compound	symmetry	system	method	remark	result
Be in Al at 550 K	-	-	ML-DFT (r2SCAN)	-	free energy of segregation to grain boundaries -0.38 eV
trigonal Zr$_{3}$NbAl$_{2}$C$_{2}$	P3m1	-	ML-DFT (r2SCAN)	-	phonon-limited resistivity at 300 K 28.4 μΩ cm
monoclinic Zr$_{19}$Si$_{20}$	P2/c	-	ML-DFT (r2SCAN)	-	bulk modulus 142 GPa
TlHg2AgBr4	P1	-	ML-r²SCAN+rVV10	-	predicted band gap 2.28 eV
amorphous Pd50Hf50 oxide	-	-	ML-r²SCAN+rVV10	a learned potential made the glass	Young's modulus 108 GPa
NaZnHf2F11	C2/m	-	ML-DFT (r2SCAN)	-	shear modulus 26.9 GPa
tetragonal Ca$_{4}$BaRh$_{5}$	P4/mmm	-	ML-DFT (r2SCAN)	-	shear modulus 27.0 GPa
triclinic K$_{3}$Y$_{3}$AgMg$_{4}$GaSe$_{3}$S$_{9}$	P1	-	ML-r²SCAN and r²SCAN+rVV10	-	electronic permittivity 4.70
monoclinic AgZnGa$_{2}$(PO$_{4}$)$_{3}$·2H$_{2}$O	C2/c	-	ML-r²SCAN+U	-	electron effective mass 0.46 electron masses
triclinic K$_{4}$PoO$_{4}$	P-1	-	ML-hybrid DFT (HSE06)	-	predicted band gap 3.42 eV
orthorhombic Dy$_{7}$ScS$_{5}$	Cmcm	-	ML-DFT (r2SCAN)	4f levels left out	predicted band gap 0.00 eV
rhombohedral GdSc$_{15}$O$_{24}$	R-3	-	ML-r²SCAN and PBEsol+U	-	static dielectric constant 18.1
NiSi deposited on 6H-SiC(000-1)	-	-	ML-DFT (r2SCAN)	-	interface energy 1.96 J/m²
MgLa2In	Fm-3m	(331) surface	ML-RPBE	-	adsorption energy of N by RPBE -1.92 eV
Pb deposited on InGaAs$_{2}$(001)	-	-	ML-DFT (r2SCAN)	-	interface energy 0.51 J/m²
amorphous Al$_{52}$H$_{48}$ (2.238 g/cm3)	-	-	ML-r²SCAN+rVV10	a learned potential made the glass	Young's modulus 109 GPa
amorphous S$_{65}$Sb$_{21}$Si$_{7}$Se$_{7}$	-	-	an ML model of a learned potential	-	density 3.25 g/cm³
ErSb on Si(001), with segregated Ir	-	-	ML-DFT (r2SCAN)	-	interface energy 0.71 J/m²
Cs3Ga3TeBr10	Pmc21	-	ML-r²SCAN+rVV10	without LO-TO splitting	highest zone-center phonon 294 cm⁻¹
ScRu on AlGaAs2(110)	-	-	ML-r²SCAN with HSE06 band edges	this method failed a lab check	electron barrier 0.74 eV
Pm-3m CuAu3(100) on Fd-3m La2Hf2O7(110)	-	-	ML-r²SCAN+rVV10	this method failed a lab check	work of separation 0.85 J/m²
hexagonal LiBa$_{2}$InTe$_{3}$	P6$_{3}$mc	-	ML-DFT (r2SCAN)	-	electronic permittivity by r2SCAN 6.56
monoclinic SrYF$_{5}$	C2/c	Mg$_{Y}$	ML-r²SCAN with HSE06 band edges	further charges may be stable	transition level above valence band (0/-1) 2.79 eV
amorphous Se$_{52}$Ge$_{34}$Si$_{14}$	-	-	an ML model of a learned potential	-	density 4.12 g/cm³